Surrogate-model predictions

{"compound": "theta-Al2O3", "system": "complex of fluorine on the oxygen site and an extra, interstitial oxygen atom", "method": "surrogate HSE06", "binding energy of the complex formed via F_O(+1) + O_i(+1) → F_O–O_i(+2) [eV]": -0.47}
{"compound": "Si", "system": "interstitial vanadium atom next to an interstitial Cr atom", "method": "ML-predicted HSE", "binding energy (positive if they attract) (Cr_i(0) + vanadium_i(0) → Cr_i–vanadium_i(0)) [eV]": 1.11}
{"compound": "3C-SiC", "system": "nearest-neighbour configuration of a single Si vacancy and substitutional P on the C site", "method": "ML-predicted HSE06", "binding energy at E_F = mid-gap [eV]": 2.22}
{"compound": "HfO2", "space_group": "P21/c", "system": "migration of interstitial B, monoclinic, charge -1", "method": "ML-estimated HSE06", "migration energy [eV]": 1.83}